- Ca2VIrO6 (P2_1/c), for T = 300 K: ML-r2SCAN+U phonon frequency at which cumulative κ_lat reaches 50% of the total 78.0 1/cm
- SrAl2Te3S (P1), for T = 300 K: ML-r2SCAN meta-GGA phonon frequency at which cumulative κ_lat reaches 50% of the total 31.9 1/cm
- ScSBr (Pmmn), at 300 K: ML-r2SCAN+rVV10 phonon frequency at which cumulative κ_lat reaches 50% of the total 68.5 1/cm
- Mg2Be3ZnTe6 (P2_1), for T = 300 K: ML-r2SCAN meta-GGA phonon frequency at which cumulative κ_lat reaches 50% of the total 36.0 1/cm
- CaSbO4 (Cmmm), at 300 K: ML-r2SCAN+U phonon frequency at which cumulative κ_lat reaches 50% of the total 87.9 1/cm
- Ce3TlCr2Te2O6F13 (P21/c), at 300 K: ML-r2SCAN+U phonon frequency at which cumulative κ_lat reaches 50% of the total 43.2 1/cm
- CaAsF (P31m), at 300 K: ML-r2SCAN+rVV10 phonon frequency at which cumulative κ_lat reaches 50% of the total 65.3 1/cm
- AgScHfSe4 (Imma), for T = 300 K: ML-r2SCAN meta-GGA phonon frequency at which cumulative κ_lat reaches 50% of the total 25.8 1/cm
- BaSrCaSO6 (F-43m), for T = 300 K: ML-r2SCAN meta-GGA phonon frequency at which cumulative κ_lat reaches 50% of the total 102 1/cm
- Ag4PbS2O (P4_2/m), for T = 300 K: ML-r2SCAN meta-GGA phonon frequency at which cumulative κ_lat reaches 50% of the total 30.6 1/cm
- MgHg2Te3 (Cc), at 300 K: ML-r2SCAN+rVV10 phonon frequency at which cumulative κ_lat reaches 50% of the total 17.0 1/cm
- NaSr3TaO6 (R-3c), for T = 300 K: ML-r2SCAN meta-GGA phonon frequency at which cumulative κ_lat reaches 50% of the total 57.6 1/cm
- bromine trifluoride (BrF3) (Im-3), for T = 300 K: ML-r2SCAN meta-GGA phonon frequency at which cumulative κ_lat reaches 50% of the total 48.5 1/cm
- Zn5TeSe4 (P3m1), at 300 K: ML-r2SCAN+rVV10 phonon frequency at which cumulative κ_lat reaches 50% of the total 43.5 1/cm
- GaNbSi22O48 (C2), at 300 K: ML-r2SCAN+rVV10 phonon frequency at which cumulative κ_lat reaches 50% of the total 68.4 1/cm
- Th7AtSe3N7 (I4/mmm), for T = 300 K: ML-r2SCAN meta-GGA phonon frequency at which cumulative κ_lat reaches 50% of the total 62.1 1/cm
- EuGe2F6 (Cc), for T = 300 K: ML-r2SCAN+U phonon frequency at which cumulative κ_lat reaches 50% of the total 30.2 1/cm
- LaGa2MoO6 (P-1), for T = 300 K: ML-r2SCAN+U phonon frequency at which cumulative κ_lat reaches 50% of the total 52.5 1/cm
- ordered Mg0.4Cd0.2Zn0.4Se (I-4m2), for T = 300 K: ML-r2SCAN+rVV10 phonon frequency at which cumulative κ_lat reaches 50% of the total 39.3 1/cm
- Sr2PtHfO6 (C2/m), at 300 K: ML-r2SCAN meta-GGA phonon frequency at which cumulative κ_lat reaches 50% of the total 75.0 1/cm
- Ba2H3Br (P-3m1), for T = 300 K: ML-r2SCAN meta-GGA phonon frequency at which cumulative κ_lat reaches 50% of the total 56.5 1/cm
- LaHfSbO6 (P-31c), at 300 K: ML-r2SCAN meta-GGA phonon frequency at which cumulative κ_lat reaches 50% of the total 57.6 1/cm
- Ba2AuHoO4 (P4/mmm), for T = 300 K: ML-r2SCAN meta-GGA phonon frequency at which cumulative κ_lat reaches 50% of the total 59.0 1/cm
- CaGe(BO3)2 (R-3), for T = 300 K: ML-r2SCAN meta-GGA phonon frequency at which cumulative κ_lat reaches 50% of the total 99 1/cm